Estimates, from a fitted model

Columns: ML-estimated elastic constant C11 [gigapascals]; ML-estimated formation energy [eV/atom]
CsLaSe2 is 61, -2.03
Nb2Zn3Ru is 270, -0.27
ZrV8Rh is 220, -0.15
Ho0.9Nd0.1 is 71, -0.08
MnGaIr is 260, -0.41
MnGd2O4 is 200, -3.31
Ni3.04Al0.22Mg0.66Ta0.08 is 210, -0.22
V6.58Fe0.42Ru is 300, -0.19
ZnPbO3 is 250, -1.27
Li0.04Zn0.96 is 140, -0.08
CsCoBr3 is 28, -1.31
EuGaIn is 90, -0.58
Gd21Ag8Sn7Al12 is 120, -0.60
Zr3Sb4 is 160, -0.80
EuSn2.94In0.06 is 77, -0.55
F2 is 6.3, -0.22